# Estimates from a network trained on simulations for materials that may not exist

Calculations on the (103) Ca5Ga3 surface (Pmmn) with ML-r2SCAN meta-GGA yield a specific surface energy of 0.68 J/m².
Calculations on the (10-1) Pb4Ti2NbAsO13 surface (Pc) with ML-r2SCAN meta-GGA yield a specific surface energy of 0.83 J/m².
Calculations on the (101) Ba3ScInSb4 surface (Cc) with ML-r2SCAN meta-GGA yield a specific surface energy of 0.49 J/m².
With ML-r2SCAN+rVV10, we obtain for the (110) Rb4Hg3Pb3S8 surface (I4_1md) a specific surface energy of 0.35 J/m².
Calculations on the (212) La2ScAgO surface (P4/mmm) with ML-r2SCAN meta-GGA yield a specific surface energy of 1.03 J/m².
With ML-r2SCAN meta-GGA, we obtain for the (0001) Mn6V2O9 surface (P-31c) a specific surface energy of 1.14 J/m².
With ML-r2SCAN meta-GGA, we obtain for the (11-20) surface of BiVO4 (P3121) a specific surface energy of 0.38 J/m².
Calculations on the (211) PbPr2Se4 surface (I-42d) with ML-r2SCAN meta-GGA yield a specific surface energy of 0.54 J/m².
With ML-r2SCAN meta-GGA, we obtain for the (10-1) SrSiO3 surface (C2/c) a specific surface energy of 0.77 J/m².
With ML-r2SCAN meta-GGA, we obtain for the (11-20) Sr2CoRhO6 surface (P6_3mc) a specific surface energy of 0.99 J/m².
With ML-r2SCAN meta-GGA, we obtain for the (111) SrNiPrSbO6 surface (P-1) a specific surface energy of 1.33 J/m².
With ML-r2SCAN meta-GGA, we obtain for the (21-30) LaIr3Ga2 surface (P6/mmm) a specific surface energy of 1.77 J/m².
With ML-r2SCAN meta-GGA, we obtain for the (120) surface of Sc10Ti2VO13 (P2) a specific surface energy of 1.32 J/m².
Calculations on the (010) CdHf2O5 surface (Cmcm) with ML-r2SCAN meta-GGA yield a specific surface energy of 1.07 J/m².
Calculations on the (210) GdAl surface (P4/mmm) with ML-r2SCAN meta-GGA yield a specific surface energy of 1.25 J/m².
Calculations on the (11-26) Hf3N2 surface (R-3c) with ML-r2SCAN+rVV10 yield a specific surface energy of 2.69 J/m².
Calculations on the (120) surface of Cu2ZnMnSe3Cl (Pmn21) with ML-r2SCAN meta-GGA yield a specific surface energy of 0.30 J/m².
Calculations on the (0001) Hf2ScGa2O5 surface (P6mm) with ML-r2SCAN meta-GGA yield a specific surface energy of 0.61 J/m².
Calculations on the (331) surface of Cs2ScRe(CN)6 (Fm-3m) with ML-r2SCAN meta-GGA yield a specific surface energy of 0.73 J/m².
Calculations on the (110) K3VO4 surface (Pmn2_1) with ML-r2SCAN+rVV10 yield a specific surface energy of 0.38 J/m².
Calculations on the (111) Sc5PaCu4Rh2 surface (P4_2/mmc) with ML-r2SCAN+rVV10 yield a specific surface energy of 1.75 J/m².
With ML-r2SCAN meta-GGA, we obtain for the (101) Sr5Rh14Mg10 surface (Fmmm) a specific surface energy of 1.19 J/m².
With ML-r2SCAN+rVV10, we obtain for the (01-12) LiB38N38 surface (P-3) a specific surface energy of 2.49 J/m².
With ML-r2SCAN+rVV10, we obtain for the (01-12) ZrTi2Zn9 surface (R-3m) a specific surface energy of 1.81 J/m².